Output of a DFT surrogate for possibly hypothetical materials (not first-principles results).

[ML-hybrid DFT (HSE06)] titanium orthosilicate (space group F-43m, no. 216), P_{O} defect (remark: further charges may be stable): transition level above valence band (0/-1) = 3.9 eV
[ML-DD-RSH-CAM] Ag1 Ga1 Se1 Te1 (space group Cc, no. 9), Va_{Se} defect (remark: further charges may be stable): transition level above valence band (0/-1) = 1.0 eV